At the ML-r2SCAN+rVV10 on a learned potential's paths level, indium interstitial migration in tetragonal In2 Sb1 Si1 (P-4m2, #115) (path: the easiest) shows a barrier height for migration of 0.37 eV.
At the ML-r2SCAN on a learned potential's paths level, rhenium vacancy diffusion in hexagonal Re (P63/mmc, #194) (path: the easiest) shows a barrier height for migration of 1.39 eV.
According to ML-r2SCAN+rVV10 on a learned potential's paths, Hf migration by the interstitial mechanism in Pt4Hf3S14 (R-3) (charge: 1, path: the easiest) has a barrier height for migration of 1.90 eV.
According to ML-r2SCAN on a learned potential's paths, nickel vacancy diffusion in cubic ordered Hf0.75Ti0.25Ni (Pm-3m, #221) (path: the easiest) has a barrier height for migration of 0.97 eV.
At the ML-HSE06 on a learned potential's paths level, Te migration by the vacancy mechanism in NaLiAl8Te13 (C2/m) (charge: 1, path: the easiest) shows a barrier height for migration of 1.04 eV.
According to ML-HSE06 on a learned potential's paths, lutetium vacancy diffusion in tetragonal lutetium neptunium oxide (LuNpO4) (P4/mmm, #123) (ion charge: 1, path: the easiest) has a barrier height for migration of 2.86 eV.
At the ML-r2SCAN on a learned potential's paths level, iridium vacancy diffusion in monoclinic iridium germanide (Ir5Ge3) (C2/c, #15) (path: the easiest) shows a barrier height for migration of 2.32 eV.
According to ML-r2SCAN on a learned potential's paths, zinc vacancy diffusion in tetragonal ordered Mg0.25Zn0.75S (P-4m2, #115) (ion charge: 2, path: the easiest) has a barrier height for migration of 1.12 eV.
According to ML-r2SCAN on a learned potential's paths, Ca migration by the interstitial mechanism in Ca (Im-3m) (path: the easiest) has a barrier height for migration of 0.01 eV.
At the ML-r2SCAN+rVV10 on a learned potential's paths level, O migration by the vacancy mechanism in La2OS2 (P4/nmm) (charge: -2, path: the easiest) shows a barrier height for migration of 1.16 eV.
At the ML-HSE06 on a learned potential's paths level, cadmium interstitial migration in tetragonal rubidium cadmium indium arsenide (Rb9CdIn4As9) (P4/m, #83) (path: the easiest) shows a barrier height for migration of 0.54 eV.
According to ML-r2SCAN on a learned potential's paths, nitrogen vacancy diffusion in tetragonal barium niobium nitride (BaNb7N9) (P4/mmm, #123) (path: the easiest) has a barrier height for migration of 2.39 eV.
At the ML-r2SCAN on a learned potential's paths level, carbon vacancy diffusion in monoclinic scandium hafnium tantalum carbide (ScHf2TaC4) (P2/m, #10) (path: the easiest) shows a barrier height for migration of 3.88 eV.
According to ML-HSE06 on a learned potential's paths, Te migration by the vacancy mechanism in RuTeS (Pca21) (charge: 2, path: the easiest) has a barrier height for migration of 1.89 eV.
According to ML-HSE06 on a learned potential's paths, magnesium vacancy diffusion in trigonal magnesium bismuth oxide (MgBi2O6) (P-31m, #162) (ion charge: 2, path: the easiest) has a barrier height for migration of 2.20 eV.
According to ML-r2SCAN on a learned potential's paths, magnesium vacancy diffusion in monoclinic Mg2 O5 S1 (C2/m, #12) (ion charge: 2, path: the easiest) has a barrier height for migration of 1.08 eV.
At the ML-r2SCAN on a learned potential's paths level, silver interstitial migration in tetragonal intermetallic V4Ag5 (I4/mmm, #139) (path: the easiest) shows a barrier height for migration of 0.01 eV.
According to ML-r2SCAN on a learned potential's paths, iridium vacancy diffusion in tetragonal intermetallic NbIr8 (I4/mmm, #139) (path: the easiest) has a barrier height for migration of 2.57 eV.
According to ML-r2SCAN on a learned potential's paths, oxygen vacancy diffusion in monoclinic Br4 O1 Re1 Tl1 (C2/m, #12) (path: the easiest) has a barrier height for migration of 1.35 eV.
According to ML-r2SCAN on a learned potential's paths, Ni migration by the interstitial mechanism in Ni (Fm-3m) (path: the easiest) has a barrier height for migration of 0.13 eV.
At the ML-HSE06 on a learned potential's paths level, silver vacancy diffusion in orthorhombic Ag3 P1 S4 (Pmn21, #31) (ion charge: 1, path: the easiest) shows a barrier height for migration of 0.28 eV.
According to ML-r2SCAN on a learned potential's paths, Al migration by the vacancy mechanism in Al2(CLi2)3 (R-3c) (charge: 3, path: the easiest) has a barrier height for migration of 1.40 eV.
At the ML-r2SCAN+rVV10 on a learned potential's paths level, tin vacancy diffusion in orthorhombic Ge1 Mg1 Se8 Sn6 (Imm2, #44) (ion charge: 2, path: the easiest) shows a barrier height for migration of 0.92 eV.
At the ML-HSE06 on a learned potential's paths level, copper interstitial migration in tetragonal barium copper oxide (BaCu2O2) (I41/amd, #141) (ion charge: 1, path: the easiest) shows a barrier height for migration of 0.13 eV.